Crystal; Symmetry; Functional; Predicted electronic band gap [eV]
ScV6Ge3Se14; P2/m; ML-HSE06; 0.24